This document contains no calculations or measurements, only machine-learned estimates of what each named method would give. Some random noise has been added.

For a system consisting of the Ni(111)/rutile-structured TiO₂(101) boundary decorated with an amount of oxygen equivalent to 0.40 ML (remark: this method failed a lab check: a work of adhesion's change between two substrates), the surrogate r²SCAN+rVV10 impurity-modified work of separation is about 0.7 J/m2.
The relaxed interfacial work of separation that surrogate r2SCAN assigns to K(110) on N-terminated Ta₂N(0001) with 8.3 atoms of boron per square nanometre where the two meet (remark: not checked against measurements) is 1.2 J/m2.
Entry for the Ni(111)/PtCoO₂(011̄2) stack with a sheet density of 1.3e15 boron atoms per cm² between the layers (remark: not checked against measurements): surrogate r2SCAN relaxed film-substrate work of separation = about 2.59 J/m2.
The surrogate r2SCAN number for the film-substrate work of separation (including relaxation, with the impurity remaining on the surface where it is more stable) of a film of Y(0001) on MgO(001) with fluorine at 0.56 monolayer coverage at the interface (remark: not checked against measurements) is 0.4 J/m2.
We consider NiAl(110) on Ta₂C(011̄2) with 5.9e14 chromium atoms per square centimetre between them (remark: not checked against measurements), for which the surrogate r2SCAN relaxed adhesion energy (work per area to split the interface, minimized over which surface keeps the impurity) is 3.15 J/m2.
Applied to a layer of Au(111) on a substrate of TaSi₂(101̄1) with chlorine at 10.8 atoms per nm² sandwiched between them (remark: not checked against measurements), surrogate r2SCAN gives the relaxed separation energy per unit area as 0.13 J/m2.
The surrogate r2SCAN value of the impurity-modified work of separation for the Ti(0001)/NbO(110) interface with an amount of hydrogen equivalent to 0.35 ML (remark: not checked against measurements) is 4.1 J/m2.
Surrogate r2SCAN relaxed work of separation (impurity left on the energetically preferred surface) for Cu(111) bonded to AlF₃(011̄2) with 11.1 atoms/nm² of phosphorus in between (remark: not checked against measurements): 0.2 J/m2.
System: a film of Ag(111) on NiGe(111) with an amount of sulfur equivalent to 0.18 ML at the interface (remark: this method has passed no lab check, and failed one on pairs that react); functional: surrogate r²SCAN+rVV10; work of adhesion (energy per area to part the interface into relaxed surfaces, leaving the impurity where the energy is lower): 1.2 J/m2.
For the W(110)/Sr-terminated SrVO₃(001) interface after the addition of nitrogen at an areal density of 4.6 nm^-2 (remark: not checked against measurements), the relaxed separation energy per unit area at the surrogate r2SCAN level of theory is 1.0 J/m2.
For Pb(001) bonded to TaSi₂(112̄1) with 0.90 ML of carbon in between (remark: this method has passed no lab check, and failed one on pairs that react), the surrogate r²SCAN+rVV10 work of adhesion (energy per area to part the interface into relaxed surfaces, leaving the impurity where the energy is lower) is 0.9 J/m2.
The relaxed work of separation (impurity left on the energetically preferred surface) obtained with surrogate r2SCAN for a film of CuAu(101) on TaC(001) with sulfur at a dose of 1.0e15 cm^-2 at the interface (remark: not checked against measurements) is 0.7 J/m2.
System: a layer of Pd(111) on a substrate of BaO-terminated BaSnO₃(001) with 5.9 atoms of chlorine per square nanometre sandwiched between them (remark: this method failed a lab check: a work of adhesion's change between two substrates); functional: surrogate r²SCAN+rVV10; relaxed work of separation (cost per unit area of detaching the film, with the impurity on the more favourable face): 0.7 J/m2.
The surrogate r²SCAN+rVV10 value of the film-substrate work of separation (including relaxation, with the impurity remaining on the surface where it is more stable) for Pt(001) bonded to ZnO(101̄0) with a sheet density of 9.5e14 fluorine atoms per cm² in between (remark: this method failed a lab check: a work of adhesion's change between two substrates) is 1.2 J/m2.
